Estimated by a model fitted to DFT

{"formula": "diamond-cubic Ge", "sg": "Fd-3m", "case": "Al on Ge's site next to interstitial Mn", "xc": "ML-HSE06", "binding energy E_b (Al_Ge⁻ + Mn_i⁺ ⇌ (Al_Ge–Mn_i)⁰, energy released on pairing) [eV]": 0.62}
{"formula": "w-AlN", "case": "beryllium–lithium defect pair (Be_Al–Li_i)", "xc": "estimated HSE06", "binding energy E_b (neutral pair from neutral constituents, energy released on pairing) [eV]": 5.78}